Rough figures, taken from calculations and perturbed at random

approximate HSE06 gives Au migration by the interstitial mechanism in BN (space group P63/mmc) (hexagonal, charge +1) an E_m in the (0 0 1) plane of 0.4 eV.